Properties predicted by machine learning for possibly hypothetical materials.

Ca2Mg4In3Sn (space group P-4m2) was studied in ML-DFT-r2SCAN, where its ρ<sub>0</sub> × λ equals 18.8 ×10⁻¹⁶ Ω m². RuSe2 (space group Pa-3) was studied in ML-r2SCAN+rVV10 and r2SCAN, where its Fröhlich electron-phonon coupling parameter for holes equals 0.293. Within ML-DFT-r2SCAN, SrCaAu2 (space group P4/mmm) is found to have a DOS at E<sub>F</sub> of 0.671 per eV per atom. Within ML-r2SCAN+rVV10 shifted to the HSE06 gap, Cs3KAg2P2 (space group Pm) is found to have a direct optical absorption coefficient α at λ = 589 nm of 3.6 per μm.